| crystal | space group | theory | electron polaron mass [m_e] |
|---|---|---|---|
| ZrTa$_3$CuO$_9$ | No. 9 | ML-r2SCAN+rVV10 and r2SCAN | 3.37 |
| LiSr$_4$Sb$_3$O$_{12}$ | No. 229 | ML-DFT (r2SCAN) | 0.62 |
| SiAs$_2$O$_7$ | No. 14 | ML-DFT (r2SCAN) | 0.70 |
| Dy$_4$Ti$_3$O$_{12}$ | No. 7 | ML-DFT (r2SCAN) | 12.4 |
| RaZnMnF$_6$ | No. 5 | ML-DFT (r2SCAN) | 1.30 |
| HfSnTe3 | Pnma, no. 62 | ML-r2SCAN+rVV10 and r2SCAN | 0.72 |
| La$_8$Gd$_8$Al$_{16}$O$_{47}$ | No. 6 | ML-DFT (r2SCAN) | 8.9 |
| Fr$_2$NaAl$_3$F$_{12}$ | No. 166 | ML-DFT (r2SCAN) | 1.56 |
| MgCdBe$_2$S$_4$ | No. 143 | ML-DFT (r2SCAN) | 0.41 |
| Be(H$_2$PO$_2$)$_2$ | No. 51 | ML-r2SCAN+rVV10 and r2SCAN | 1.89 |
| BaBe$_3$Si$_2$O$_8$ | No. 111 | ML-DFT (r2SCAN) | 0.83 |
| RbNaLi$_2$H$_8$N$_4$ | No. 180 | ML-DFT (r2SCAN) | 0.97 |